Approximate values: calculated results with some random noise added.

Result for the P_Si point defect in layer 2 of Si0.5Ge0.5/a-Ni0.50(Si,Ge)0.50 interface sample 4 (site 4, coordination environment: 1 Ni, 2 Ge, 2 Si), approximate r2SCAN (Ansatz, on VASP's structure, k points: 4) level, electron Schottky barrier shift ΔφBn: -0.11 eV.
The approximate r2SCAN+rVV10 with HSE06 band edges value of the band offset VBM(SiO2) − VBM(Sr2TiO4) for the silica (110) (I-42d)/tetragonal strontium orthotitanate (110) heterointerface is -1.71 eV.
In the case of aluminum in titanium at 800 K, the minimum segregation energy from approximate r²SCAN is about -0.06 eV.
Method: approximate r2SCAN+rVV10 with HSE06 band edges; property: band offset CBM(La2TiO5) − CBM(SnTe); structure: Pnma La2TiO5(001) on Fm-3m SnTe(110); value: about 0.9 eV.
For the 3D migration energy Em (upper bound) of Ge migration by the interstitial mechanism in TiO2 (P42/mnm, rutile, charge +4) (remark: The test that the top is a first-order saddle didn't settle), approximate r²SCAN yields about 1.28 eV.
Checked the approximate HSE (0/−) level relative to the valence band maximum for the N_O–Sr_Hf complex in ferroelectric orthorhombic hafnia and got 2.52 eV.
Question: For the 2D heterostructure zirconium nitride iodide/MgAl2Se4, what is the band offset CBM(ZrNI) − CBM(MgAl2Se4) in approximate r2SCAN+rVV10 with HSE06 band edges? Answer: about -0.6 eV.
For a system consisting of the Si_Zr–O_i complex in monoclinic zirconium dioxide, the approximate HSE metastable (0/−) level's depth below the conduction band minimum is 1.96 eV.
Evaluating the band offset VBM(InP) − VBM(In0.9375Ga0.0625As0.25P0.75) for the indium phosphide/In0.9375Ga0.0625As0.25P0.75 heterojunction, (110) orientation, at the in-plane lattice constant of InP with approximate HSE06 with spin–orbit coupling gives 0.14 eV.
The approximate r2SCAN (VASP, relaxed) value of the electron Schottky barrier shift ΔφBn for an amorphous Ti0.33Si0.67 contact on Si (sample 3) with C in place of the Si atom at site 10 in the film (adjacent to 4 Ti and 4 Si) is -0.10 eV.
Result for the Si0.5Ge0.5/Si(111) heterojunction with Al on an interfacial Ge or Si site (1.95×10¹⁴ per cm²) (remark: the alloy is an ordered stand-in), approximate r²SCAN level, segregation energy relative to bulk silicon: -0.36 eV.
The approximate r²SCAN site energy w.r.t. the main interface site (substituting for Ga, 1st GaAs atomic layer) for Be in place of Al or Ga at the interface of Al0.25Ga0.75As on GaAs(001) (1.56×10¹⁴ per cm²) is about 0.03 eV.
